Estimated by a model fitted to DFT

With ML-HSE06, we obtain for a fluorine–rhenium defect pair (F(N)–Re(Ga)) in wurtzite GaN (remark: shallow levels aren't counted) a trap level Et − Ev (2+/3+) of 1.13 eV.
With surrogate HSE06, we obtain for a calcium–silicon defect pair (Ca(Si)–Si(i)) in beta-Si3N4 [P6_3/m, no. 176] (remark: shallow levels aren't counted) a trap level Et − Ev (2−/−) of 4.48 eV.
With ML-predicted HSE06, we obtain for a silver–platinum defect pair (Ag(Si)–Pt(Si)) in Si-I (remark: shallow levels aren't counted) an acceptor ionization energy (−/0) of 0.62 eV.
Calculations on a molybdenum–scandium defect pair (Mo(Zr)–Sc(Zr)) in monoclinic ZrO2 with ML-HSE06 (remark: shallow levels aren't counted) yield an acceptor ionization energy (−/0) of 3.48 eV.
Calculations on Sr on Al's site next to a vacancy of Al in zinc-blende AlAs [F-43m] with surrogate HSE06 (remark: shallow levels aren't counted) yield a trap level Et − Ev (4−/3−) of 1.95 eV.
Calculations on an aluminum–oxygen defect pair (Al(Hf)–O(i)) in monoclinic HfO2 [P2_1/c, no. 14] with estimated HSE06 (remark: shallow levels aren't counted) yield a trap level Et − Ev (0/+) of 1.38 eV.
Calculations on an arsenic–lithium defect pair (As(Si)–Li(i)) in low quartz (SiO2) with estimated HSE06 (remark: shallow levels aren't counted) yield a trap level Et − Ev (2−/0) of 7.29 eV.
With ML-HSE06, we obtain for a bromine–antimony defect pair (Br(N)–Sb(B)) in hexagonal BN (remark: shallow levels aren't counted) a trap level Et − Ev (+/2+) of 1.99 eV.
With ML-HSE06, we obtain for a gallium–cobalt defect pair (Ga(P)–Co(i)) in zinc-blende InP [F-43m, no. 216] (remark: shallow levels aren't counted) an acceptor ionization energy (−/0) of 1.05 eV.
Calculations on a gold–tin defect pair (Au(Si)–Sn(Si)) in 4H-SiC with estimated HSE06 (remark: shallow levels aren't counted) yield an acceptor ionization energy (−/0) of 0.85 eV.
With surrogate HSE06, we obtain for a magnesium–zirconium defect pair (Mg(Hf)–Zr(Hf)) in tetragonal HfSiO4 [I4_1/amd, no. 141] (remark: shallow levels aren't counted) an acceptor ionization energy (−/0) of 1 eV.